Estimates for ideal, clean interfaces

Crystal	Theory	Work of separation [J/m²]
Pnma Ni2Si(001) on C2/c Pd5B2(201)	ML-predicted r2SCAN+rVV10	3.69